Estimates from a network trained on simulations (not calculations):

Calculations on a Tl3In gate on a-SiO2 with ML-r2SCAN meta-GGA (remark: a learned potential made the glass) yield an unrelaxed work of separation of 0.09 J/m2.

With ML-r2SCAN+rVV10, we obtain for CaAgTeBr (space group R3, No. 146) a CBM effective mass of 0.32 m_0.

With ML-r2SCAN meta-GGA, we obtain for Ni and Ta on each other's sites in TaNi intermetallic (space group Pmma, No. 51) (charge: 0) a site-exchange energy for two neighboring atoms of 1.73 eV.

Calculations on calcium yttrium silicide (Ca3Y3Si4) (space group Amm2, No. 38) with ML-r2SCAN meta-GGA yield a predicted electronic band gap of 0.00 eV.

Calculations on Pd (001) on top of K-terminated KMgF3 (001) with ML-r2SCAN+rVV10 with HSE06 band edges yield a barrier height ΦBn of 5.69 eV.

Calculations on KMgPO4 (space group Pnma, No. 62) with ML-r2SCAN meta-GGA yield an εs of 6.9.

Calculations on amorphous SiO2/HfO2 with a mixed-oxide dipole layer (75% Ca, 25% In) with ML-r2SCAN meta-GGA (remark: a learned potential made the glass; this method failed a lab check; the HfO2 is largely crystalline) yield a threshold voltage shift of -0.733 V.

With ML-HSE06 hybrid DFT, we obtain for lanthanum cobalt ruthenium sulfide (LaCoRuS6) (space group P312, No. 149) a predicted electronic band gap of 0.11 eV.

With ML-r2SCAN+rVV10, we obtain for glassy K0.42Si0.37P0.13Li0.08Ox (remark: a learned potential made the glass) a Young's modulus of 32.9 GPa.

With ML-r2SCAN+rVV10 with HSE06 band edges, we obtain for a substitutional Ni impurity at the Na site in potassium sodium gallium antimonide (K6Na3GaSb4) (space group P6_3/mmc, No. 194) (Δμ at the growth limit of lowest defect ΔHf) (remark: further charges may be stable) a formation energy with the Fermi level at midgap of 1.30 eV.

Calculations on tetragonal TeO2 (101) on top of hexagonal ZnO (0001)A with ML-r2SCAN+rVV10 with HSE06 band edges yield a hole barrier from TeO2 into ZnO of -0.10 eV.

Calculations on Pa-3 PdSb2(100) on I-42m Cu2WS4(001) with ML-r2SCAN+rVV10 (remark: this method failed a lab check) yield a work per unit area to separate the interface into two free surfaces of 0.29 J/m2.

With ML-r2SCAN meta-GGA, we obtain for a neutral C-site vacancy in SrCN2 (space group R-3m, No. 166) (C-rich chemical potentials) an E_form of 3.83 eV.

With ML-r2SCAN+rVV10, we obtain for glassy germanium-phosphorus-tellurium (10 at.% Ge, 60 at.% P and 30 at.% Te) (remark: a learned potential made the glass) a formation energy per atom of 0.15 eV per atom.

Calculations on a Hf2Si/β-Ga2O3 (100) stack with ML-r2SCAN with HSE06 band edges (remark: this method failed a lab check) yield a barrier height ΦBn of 0.07 eV.

With ML-r2SCAN+U, we obtain for the (11-20) surface plane of aluminum indium gallium fluoride (Al2InGaF12) (space group R-3, No. 148) (from the bulk band edges) an E_vac − E_VBM of 11.52 eV.